Approximate values from a learned model for materials that may not exist (not first-principles results):

compound; space group; functional; remark; result
TiNi2Al3; P4/mmm; ML-DFT (r2SCAN); -; estimated bandgap 0.00 eV
Y0.5Bi0.5Al0.75Sc0.25O3/AgNbO3 on Sr0.5Pb0.5SnO3(001); -; an ML model of a dielectric-dependent hybrid + spin-orbit coupling; this method failed a lab check; ΔEc (AgNbO3 relative to Y0.5Bi0.5Al0.75Sc0.25O3) -1.65 eV
monolayer phosphorene on Bi(0001); -; ML-r2SCAN+rVV10; -; unrelaxed work of separation W_sep 0.36 J m-2
Ba0.5Pb0.5Hf0.75Sn0.25O3/Na0.5K0.5NbO3, coherently strained to (001)-oriented KTaO3; -; an ML model of a dielectric-dependent hybrid + spin-orbit coupling; this method failed a lab check; ΔEv (Ba0.5Pb0.5Hf0.75Sn0.25O3 relative to K0.5Na0.5NbO3) 0.41 eV
melt-quenched amorphous Ni41W33B26; -; ML-DFT (r2SCAN); "a learned potential made the glass; the modulus is about 15% above a fully relaxed glass's"; Young's modulus 212 GPa
CdTe/AlAs0.0625Sb0.9375 on CdSe0.625Te0.375(110); -; ML-HSE06 + spin-orbit coupling; this method failed a lab check; ΔEc (AlAs0.0625Sb0.9375 relative to CdTe) 0.44 eV
glassy 61.3Al2O3·38.7SrO; -; ML-r2SCAN+rVV10; a learned potential made the glass; Young's modulus 101 GPa
Ga0.25In0.75As/AlSb0.375As0.625, coherently strained to (110)-oriented Ge; -; ML-HSE06 + spin-orbit coupling; this method failed a lab check; ΔEv (In0.75Ga0.25As relative to AlAs0.625Sb0.375) 0.17 eV